Al4Bi3As (P-43m) was studied in ML-r2SCAN+rVV10, where its highest phonon frequency equals 346 cm-1.

MgNb8Cd3O24 (Pbam) was studied in ML-DFT-r2SCAN, where its highest phonon frequency equals 908 cm-1.

YMoN3 (Ama2) was studied in ML-DFT-r2SCAN, where its highest phonon frequency equals 986 cm-1.

Within ML-DFT-r2SCAN, Ti5Si4 (I4/m) is found to have a highest phonon frequency of 453 cm-1.

Ca3MoO6 (R-3) was studied in ML-DFT-r2SCAN, where its highest phonon frequency equals 775 cm-1.

KSb5O12 (R3m) was studied in ML-DFT-r2SCAN, where its highest phonon frequency equals 851 cm-1.

Within ML-DFT-r2SCAN, Nb4Ge3 (I4/mcm) is found to have a highest phonon frequency of 309 cm-1.

Within ML-r2SCAN+rVV10, Mg2P2Se6 (R-3) is found to have a highest phonon frequency of 488 cm-1.

Ba2MgIn2O6 (I4/mmm) was studied in ML-DFT-r2SCAN, where its highest phonon frequency equals 695 cm-1.

Within ML-r2SCAN+rVV10, Lu4S3Br4O (P21) is found to have a highest phonon frequency of 549 cm-1.

KSmTe2 (R-3m) was studied in ML-r2SCAN+rVV10, where its highest phonon frequency equals 170 cm-1.

Within ML-DFT-r2SCAN, MnGe (P2_13) is found to have a highest phonon frequency of 267 cm-1.